formula; symmetry; functional; electron effective mass along the c axis [m₀]
Ca5Mg2Ta2V2S14; Imm2; ML-r2SCAN; 1.1